Machine-learning estimates, not calculations

Crystal & Space group & Case & Method & Remark & Result \\
\hline
zinc blende Si$_{0.5}$Ge$_{0.5}$ & - & nearest-neighbor F$_{\mathrm{Si}}$–P$_{\mathrm{Ge}}$ pair, an ordered alloy & ML-HSE06 hybrid DFT & shallow levels aren't counted & (0/-) defect level above the top of the valence band 0.96 eV \\
ordered Hf$_{0.5}$Zr$_{0.5}$O$_{2}$ & No. 7 & nearest-neighbor Sc$_{\mathrm{Zr}}$–W$_{\mathrm{Hf}}$ pair, an ordered alloy & ML-HSE06 hybrid DFT & - & binding energy of the complex (isolated defects minus complex) for (Sc$_{\mathrm{Zr}}$–W$_{\mathrm{Hf}}$)$^{2-}$ formed from Sc$_{\mathrm{Zr}}^{-}$ + W$_{\mathrm{Hf}}^{-}$ -0.08 eV \\
β-gallia & No. 12 & nearest-neighbor La$_{\mathrm{Ga}}$–V$_{\mathrm{O}}$ pair & ML-HSE06 hybrid DFT & shallow levels aren't counted & (2+/0) defect level above the top of the valence band 3.02 eV \\
4H-SiC & P63mc & interstitial C next to interstitial Ni & estimated HSE06 hybrid DFT & shallow levels aren't counted & (+/0) defect level above the top of the valence band 1.36 eV \\
h-BN & P63/mmc & C on B's site next to Si on B's site & ML-estimated HSE06 hybrid DFT & - & binding energy of the complex (isolated defects minus complex) for Fermi level in the middle of the gap -0.37 eV \\
wurtzite gallium mononitride & - & nearest-neighbor Ni$_{\mathrm{Ga}}$–Zn$_{\mathrm{Ga}}$ pair & surrogate HSE06 hybrid DFT & shallow levels aren't counted & (0/-) defect level above the top of the valence band 0.68 eV \\
Al2O3 & R-3c & Co migration by the interstitial mechanism, corundum, charge +2 & ML-predicted r2SCAN meta-GGA & - & migration barrier 3.22 eV \\
bixbyite indium sesquioxide & - & nearest-neighbor Lu$_{\mathrm{In}}$–Mg$_{\mathrm{In}}$ pair & estimated HSE06 hybrid DFT & - & binding energy of the complex (isolated defects minus complex) for Fermi level in the middle of the gap 0.02 eV \\
cubic BAs & F-43m & In on B's site next to Mg on B's site & surrogate HSE06 hybrid DFT & - & binding energy of the complex (isolated defects minus complex) for (In$_{\mathrm{B}}$–Mg$_{\mathrm{B}}$)$^{-}$ formed from In$_{\mathrm{B}}^{0}$ + Mg$_{\mathrm{B}}^{-}$ -0.1 eV \\
rhombohedral perovskite lanthanum aluminum oxide & - & nearest-neighbor Si$_{\mathrm{La}}$–Sr$_{\mathrm{Al}}$ pair & surrogate HSE06 hybrid DFT & shallow levels aren't counted & (4+/2+) defect level above the top of the valence band 0.03 eV \\
hafnon (hafnium(IV) silicate) & - & nearest-neighbor N$_{\mathrm{O}}$–Sn$_{\mathrm{Hf}}$ pair & surrogate HSE06 hybrid DFT & shallow levels aren't counted & (-/3-) defect level above the top of the valence band 5.84 eV \\
rutile TiO2 & P42/mnm & Sb on Ti's site next to interstitial Cr & ML-estimated HSE06 hybrid DFT & - & binding energy of the complex (isolated defects minus complex) for (Sb$_{\mathrm{Ti}}$–Cr$_{\mathrm{i}}$)$^{3+}$ formed from Sb$_{\mathrm{Ti}}^{+}$ + Cr$_{\mathrm{i}}^{2+}$ -0.03 eV \\
α-quartz silicon(IV) oxide & - & P$_{\mathrm{i}}$ diffusion, charge state +5 & ML-predicted HSE06 hybrid DFT & - & migration barrier 1.78 eV \\
InGaZnO$_{4}$ (indium gallium zinc oxide) & No. 10 & nearest-neighbor Ge$_{\mathrm{Ga}}$–Sn$_{\mathrm{Ga}}$ pair, an ordered alloy & ML-estimated HSE06 hybrid DFT & - & binding energy of the complex (isolated defects minus complex) for Fermi level in the middle of the gap -0.38 eV \\
monoclinic hafnium dioxide & - & nearest-neighbor Re$_{\mathrm{Hf}}$–Sc$_{\mathrm{Hf}}$ pair & ML-estimated HSE06 hybrid DFT & shallow levels aren't counted & (+/0) defect level above the top of the valence band 2.8 eV \\
cubic scandium(III) oxide & - & nearest-neighbor In$_{\mathrm{Sc}}$–Mg$_{\mathrm{Sc}}$ pair & ML-estimated HSE06 hybrid DFT & - & binding energy of the complex (isolated defects minus complex) for neutral pair from neutral constituents 0.07 eV \\